Calculated results with some random noise added

Formula; Symmetry; System; Functional; Result
monoclinic HfO₂; -; (La(Hf) + V(O)) complex; approximate HSE06; complex binding energy (positive = bound) for La(Hf)′ + V(O)′ ⇌ (La(Hf)–V(O))′′ -0.21 eV
GaN; -; (O(N) + Hᵢ) complex; approximate HSE06; (0/2+) defect level above the top of the valence band 2.26 eV
Si; -; Siᵢ; approximate HSE06; (-/0) defect level above the top of the valence band 1.01 eV
AlN; -; (Ge(Al) + Ti(Al)) complex; approximate HSE06; (-/+) defect level above the top of the valence band 4.18 eV
α-Al₂O₃; R3̄c; (Cl(O) + Si(Al)) complex; approximate HSE06; (0/2+) defect level above the top of the valence band 5.92 eV